Estimates, from a fitted model

Columns: ML-estimated thermal conductivity [W/(m K)]; ML-estimated Debye temperature [K]; ML-estimated Young's modulus [gigapascals]
Nb2NiSe6: 3.9, 214, 60
CaGe2S5: 1.7, 287, 50
tetragonal ordered Zn0.2Hg0.8Se [I-4]: 1.0, 163, 44.6
Gd2.94Pb0.06Fe5O12: 4.3, 490, 181
PdTeICl: 1.1, 154, 33.0
SrCr2Ag3P8: 1.9, 334, 110
RbAgS: 0.8, 178, 31.5
NaGd3F10: 2.2, 349, 98
Pr3Cu5O12 [Ia-3d]: 3.8, 433, 157
InCu3S4: 9, 271, 61
CeV2ClO9: 2.2, 312, 53
CrS3 [P21/m]: 4.9, 365, 87
ErScO3: 2.8, 512, 230
BaLa2Se4: 1.1, 219, 70
LiPO2: 4.3, 422, 52
LuCuSb: 11, 274, 119